To the reader: each result here is what a machine-learned model estimates the named functional would give, not a calculation or measurement. Some random noise has been added.

The neutral-state binding energy obtained with ML-HSE06 for the nearest-neighbour configuration of an adsorbed boron atom and a single cobalt atom replacing Te in 1L MoTe2 is 1.3 eV.
For reference, the ML-HSE06 complex binding energy for neutral defects (positive if bound) for a complex of a missing Ga atom and Nb in an interstitial position (v(Ga)–Nb(i)) in zinc-blende GaSb is about 2.45 eV.
The ML-HSE06 binding energy (positive = bound) for neutral pair from neutral constituents for a complex of Bi substituting for As and Fe at an interstitial site in CuAu-I ordered InGaAs2 (alloy in an ordered configuration) is about 0.3 eV.
For reference, the ML-HSE06 pair binding energy (neutral pair from neutral constituents, positive = bound) for Fe_Si-Re_Hf in zircon-type HfSiO₄ is about 1.67 eV.
When a boron interstitial defect adjacent to a hydrogen interstitial defect in ZnO is treated with ML-HSE06, the binding energy (positive if they attract) (between neutral defects) is 1.44 eV.
The ML-HSE06 binding energy (positive if they attract) (between neutral defects) for the N–Ta complex (N_{O}–Ta_{i}) in tetragonal strontium titanate (I4/mcm) is 3.41 eV.
With ML-HSE06, the pairing energy for neutral pair from neutral constituents (> 0 is attractive) for the V_{Si}–Au_{i} center in beta-Si3N4 is about 4.9 eV.
Density functional theory with ML-HSE06 puts the binding energy (positive if they attract) (between neutral defects) for the Ta-F pair (TaMo–FS) in molybdenite (molybdenum disulfide) (P6_3/mmc) at 1.4 eV.
Checked the ML-HSE06 binding energy of the complex (neutral defects, energy cost of separating the pair) for Sb on C's site next to interstitial Zn in C (Fd-3m) and got 0.6 eV.
The pairing energy (neutral defects, isolated defects minus complex) obtained with ML-HSE06 for a Cl substitutional on O paired with interstitial W (Cl(O)–W(i)) in C-type Y2O3 is -0.23 eV.
Question: For the lithium-zirconium pair ($\mathrm{Li_{i}}$–$\mathrm{Zr_{N}}$) in sinoite (Si$_{2}$N$_{2}$O), what is the binding energy (positive if they attract) (between neutral defects) in ML-HSE06? Answer: 4.0 eV.
Next is Cu at the In position neighboring the O vacancy (Cu(In)–V(O)) in cubic In2O3, where ML-HSE06 puts the association energy (energy cost of separating the pair) for neutral defects at 3.42 eV.
